Machine-learning estimates, not calculations

Crystal & Theory & Remark & Work of separation [J/m²] \\
\hline
MAX-phase Zr$_{2}$InN(0001) on top of cubic Ag$_{3}$PO$_{4}$(110) & ML-r2SCAN+rVV10 & this method failed a lab check: work of separation & 3.45 \\
cubic YH$_{2}$(111) on top of cubic BP(110) & ML-r2SCAN+rVV10 & this method failed a lab check: work of separation & 1.88 \\
Pnma Ni2Si(001) on Fd-3m Si(100) & ML-r2SCAN+rVV10 & this method failed a lab check: work of separation & 3.1 \\
bcc Mo(111) on top of trigonal Se(10$\bar{1}$0) & ML-r2SCAN+rVV10 & this method failed a lab check: work of separation & 3.59 \\
Fm-3m Pd(100) on Cmc21 Gd3GaO6(110) & ML-r2SCAN+rVV10 & this method failed a lab check: work of separation & 1.6 \\
β-Mn-type Mo$_{3}$Al$_{2}$C(100) on top of monoclinic HgCdO$_{2}$(11$\bar{1}$) & ML-r2SCAN+rVV10 & this method failed a lab check: work of separation & 3.02 \\
hexagonal Ho(10$\bar{1}$1) on top of hexagonal Sm(0001) & ML-r2SCAN+rVV10 & - & 2.28 \\
P-3m1 Ba3MgNb2O9(0001) on Pnma LaGaO3(110) & ML-r2SCAN+rVV10 & - & 1.87 \\
cubic CoAl(100) on top of fcc Au(111) & ML-r2SCAN+rVV10 & - & 3.36 \\
β-Ta$_{2}$N(11$\bar{2}$$\bar{1}$) on top of cubic LaRh$_{2}$(111) & ML-r2SCAN+rVV10 & - & 2.99 \\
tetragonal ZrO$_{2}$(001) on top of fluorite CaF$_{2}$(110) & ML-r2SCAN+rVV10 & - & 0.99 \\
body-centered tetragonal In(110) on top of tetragonal V$_{8}$N(100) & ML-r2SCAN+rVV10 & - & 2.95 \\
cubic SrHg(100) on top of tetragonal GeO$_{2}$(100) & ML-r2SCAN+rVV10 & this method failed a lab check: work of separation & 2.29 \\
P6/mmm LaGa2(0001) on Pm-3m PdCu3(100) & ML-r2SCAN+rVV10 & - & 3.09 \\
P21/c MoO2(100) on Fd-3m MgCu2(111) & ML-r2SCAN+rVV10 & - & 1.98 \\
Pm-3m MgPd(110) on P6/mmm CoSn(10-10) & ML-r2SCAN+rVV10 & - & 2.36 \\